{"compound": "junction between InGaAs (In fraction 0.3125) and InGaAs (In fraction 0.125) on a (001) GaP substrate", "method": "ML-HSE06 with spin–orbit coupling", "remark": "this method failed a lab check", "valence band lineup (first layer measured from the second layer) [eV]": 0.08}